ML-r²SCAN predicts that a Mg₁₄FeZn(115) slab (Amm2) has a work function φ of 3.74 eV.